In place of calculations or measurements, all entries below give a machine-learned model's estimate of what the named method would yield. Some random noise has been added.

System: an interface between amorphous TiO2 and Si(001) containing an extra Au atom between lattice sites (remark: an idealized interface; a learned potential made the glass); functional: ML-estimated r2SCAN; bulk-to-interface transfer energy (dopant energy at the best interface site minus that in the semiconductor): -1.2 eV.
As for substitutional B located at the Si(001)/amorphous Hf0.5Zr0.5O1.45N0.36 boundary (remark: an idealized interface; a learned potential made the glass), the segregation energy per dopant atom with ML-estimated r2SCAN comes out at -0.24 eV.
If you need the segregation energy (best interface site versus semiconductor bulk, negative values favour pile-up) for the Zr interstitial located at the SiGe(001)/amorphous La0.9Ga0.1O1.5 boundary (remark: an idealized interface; a learned potential made the glass), ML-estimated r2SCAN gives about -5.48 eV.
For an interface between La2Ni3 and Si(110) containing B occupying one Si site (remark: an idealized interface), the best-site segregation energy at the ML-estimated r2SCAN level of theory is -0.80 eV.
For one Se atom in place of a host Ge atom at the interface between Ni2Si and Ge(001) (remark: an idealized interface), the ML-estimated r2SCAN interface segregation energy (lowest-energy interface site minus semiconductor bulk site) is -2.1 eV.
Modelling the WSi2/SiGe(110) interface with an interstitial Ni atom (remark: an idealized interface) with ML-estimated r2SCAN, one finds that the solute segregation energy (energy with the dopant at its preferred interface site less that with it in the semiconductor) is about -1.78 eV.
Within ML-estimated r2SCAN, the segregation energy (minimum dopant energy over interface sites minus its energy within the semiconductor) for the LaGe/Si(110) interface with Mo at an interstitial site (remark: an idealized interface) comes to -2.71 eV.
As for a single Mo interstitial at the buried interface of YSi (CrB type)-covered SiGe(110) (remark: an idealized interface), the dopant segregation energy with ML-estimated r2SCAN comes out at -1.9 eV.
